Machine-learning estimates, not calculations

Within ML-estimated hybrid DFT (HSE06), the Mo_Al-S_O associate in theta-aluminum(III) oxide (remark: shallow levels aren't counted) is found to have a (0/−1) acceptor level above the valence band of 5.55 eV.
Within ML-estimated hybrid DFT (HSE06), the Na_Zr-Se_O associate in m-zirconium(IV) oxide (remark: shallow levels aren't counted) is found to have a (+3/+1) transition level above the valence band of 1.08 eV.